A fitted model's guesses for real and hypothetical materials

Within ML-DFT-r2SCAN, TaOI2 (space group C2/m) is found to have an electronic permittivity by r2SCAN of 6.60.
orthorhombic Tm3O4I (space group Cmcm) was studied in ML-HSE06, on the structure from r²SCAN, where its electronic permittivity in HSE06 equals 3.91.
orthorhombic Ge3Sb2Se9S2 (space group P212121) was studied in ML-DFT-r2SCAN, where its electronic permittivity by r2SCAN equals 6.94.
Within ML-DFT-HSE06, Mn6CrFe3O14 (space group Cmm2) is found to have an electronic permittivity of 5.65.
triclinic BaCaSc2O5 (space group P-1) was studied in ML-DFT-r2SCAN, where its electronic permittivity by r2SCAN equals 4.06.
HfTi2Sn3O12 (space group P21/c) was studied in ML-DFT-HSE06, where its electronic permittivity equals 4.54.
triclinic CaLi2AlGeTe4 (space group P1) was studied in ML-DFT-r2SCAN, where its electronic permittivity equals 8.01.
rhombohedral Bi2CoCrO6 (space group R3) was studied in ML-DFT-HSE06, where its electronic permittivity equals 6.73.
Within ML-DFT-r2SCAN, rhombohedral FC (space group R3m) is found to have an electronic permittivity by r2SCAN of 2.54.
Cs3Mg2I2Cl5 (space group I4/mmm) was studied in ML-DFT-r2SCAN, where its electronic permittivity by r2SCAN equals 2.95.
rhombohedral MgBeTe2 (space group R3m) was studied in ML-r²SCAN and r²SCAN+rVV10, where its electronic permittivity equals 6.03.
monoclinic Ge5S6 (space group C2/m) was studied in ML-r²SCANh, where its electronic permittivity equals 10.3.
orthorhombic Fr2As3 (space group Fmmm) was studied in ML-DFT-HSE06, where its electronic permittivity equals 5.32.
Within ML-DFT-HSE06, monoclinic Ca4Ti3O10 (space group C2) is found to have an electronic permittivity of 4.45.
Within ML-DFT-HSE06, trigonal ordered CaTe0.8Se0.2 (space group P3m1) is found to have an electronic permittivity of 4.26.
monoclinic InHfSbS5 (space group P21/m) was studied in ML-DFT-r2SCAN, where its electronic permittivity equals 8.02.
monoclinic SrTi5O11 (space group C2/c) was studied in ML-r²SCANh, where its electronic permittivity equals 5.02.
Within ML-r²SCAN and r²SCAN+rVV10, SiSnO3 (space group P1) is found to have an electronic permittivity of 3.71.
trigonal LaPbTaO6 (space group P-31c) was studied in ML-DFT-r2SCAN, where its electronic permittivity equals 4.62.
Within ML-DFT-HSE06, monoclinic InVSbO6 (space group C2/c) is found to have an electronic permittivity of 4.62.
Within ML-DFT-HSE06, monoclinic SiH3NH3AsO2·H2O (space group P21) is found to have an electronic permittivity of 2.60.
Within ML-r²SCAN+rVV10 and HSE06, monoclinic La3As3H22C14O23 (space group P21/m) is found to have an electronic permittivity of 2.77.
cubic Ca2GaTaO6 (space group Fm-3m) was studied in ML-DFT-HSE06, where its electronic permittivity equals 3.95.
orthorhombic K2CdCl4 (space group Pbam) was studied in ML-DFT-r2SCAN, where its electronic permittivity by r2SCAN equals 2.69.